Estimates, from a fitted model

# ML-estimated energy gap [electronvolts]; ML-estimated T_m [kelvin]; ML-estimated room-temperature thermal conductivity [W/(m K)]; ML-estimated formation enthalpy [eV/atom]
P0.3B0.7, 2.63 2105 63 -0.36
Tl4Si0.05As1.95S5, 1.92 608 0.449 -0.31
Li₁.₅Na₀.₅PtO₃, 2.21 1323 4.14 -1.45
SrTiNiO6, 1.43 1463 3.38 -2.12
As1.4Sb0.6Te3, 0.54 722 0.90 -0.07
Na2SiCdS4, 3.31 1158 1.28 -1.10
Y₀.₈₅Sc₀.₁₅N (space group No. 225), 1.55 2795 6.6 -1.98
VO₅, 2.04 446 3.00 -1.32
CsSn0.2Ge0.8Br3, 2.33 691 0.402 -1.30
K₂Li₂Ir₀.₂Si₀.₈O₄, 2.99 1177 1.83 -2.32
BaCuOF (space group P4/nmm), 3.16 1391 1.81 -2.49
Hg3Bi2(SBr4)2, 2.76 647 0.356 -0.63
EuBAs₂, 0.75 1387 6.2 -0.65
lead(IV) sulfide, 1.08 1021 1.46 -0.36
CsFe₇Se₁₁, 0.63 1075 1.76 -0.49
Zn0.98Cd0.02O, 3.15 2057 22.9 -1.79